Estimated by a model fitted to DFT

Within estimated r2SCAN+rVV10, the K<sub>3</sub>Bi(0001)/CsF(110) interface is found to have a work of separation W<sub>sep</sub> of 0.45 J m-2.
the NdZn(100)/RuSe<sub>2</sub>(100) interface was studied in estimated r2SCAN+rVV10 (remark: this method failed a lab check: work of separation), where its work of separation W<sub>sep</sub> equals 2.98 J m-2.
the TiTc(100)/YH<sub>2</sub>(111) interface was studied in estimated r2SCAN+rVV10, where its work of separation W<sub>sep</sub> equals 2.78 J m-2.
P-3m1 ThCu2P2(10-11) on P-3m1 BaMg2As2(0001) was studied in estimated r2SCAN+rVV10, where its work of separation W<sub>sep</sub> equals 1.03 J m-2.